Estimates for ideal, clean interfaces

a tetragonal Nb3Si2(111)/tetragonal SnO2(101) stack was studied in ML-predicted r2SCAN+rVV10 (remark: this method failed a lab check: work of separation), where its work of separation equals 3.48 J/m².

Within ML-predicted r2SCAN+rVV10, a cubic YPt3(100)/cubic PtP2(100) stack (remark: this method failed a lab check: work of separation) is found to have a work of separation of 3.49 J/m².

a cubic Th(100)/cubic ScRh3(100) stack was studied in ML-predicted r2SCAN+rVV10, where its work of separation equals 4.81 J/m².

Within ML-predicted r2SCAN+rVV10, a monoclinic Co2Al9(001)/tetragonal NbP(101) stack is found to have a work of separation of 3.18 J/m².

Within ML-predicted r2SCAN+rVV10, a rhombohedral MgCN2(01-12)/cubic BAs(100) stack is found to have a work of separation of 0.26 J/m².

Within ML-predicted r2SCAN+rVV10, a cubic Co2FeAl(110)/orthorhombic CaAg(001) stack is found to have a work of separation of 2.36 J/m².

Within ML-predicted r2SCAN+rVV10, a Pt(001) coating on TiC(110) (remark: this method has passed no lab check, and failed one on pairs that react) is found to have a work of separation of 4.94 J/m².

Within ML-predicted r2SCAN+rVV10, Fm-3m CaO(100) on Fm-3m NaI(100) is found to have a work of separation of 0.29 J/m².

P63/mmc MnAs(10-10) on Fm-3m Co2FeAl(100) was studied in ML-predicted r2SCAN+rVV10, where its work of separation equals 2.85 J/m².

Within ML-predicted r2SCAN+rVV10, a monoclinic NiPS3(001)/cubic ZnGa2O4(111) stack is found to have a work of separation of 0.79 J/m².

Within ML-predicted r2SCAN+rVV10, Fm-3m VN(100) on Fm-3m Co2MnAl(100) is found to have a work of separation of 4.4 J/m².

Within ML-predicted r2SCAN+rVV10, a tetragonal FePd(101)/rhombohedral NaN3(11-20) stack (remark: this method failed a lab check: work of separation) is found to have a work of separation of 0.64 J/m².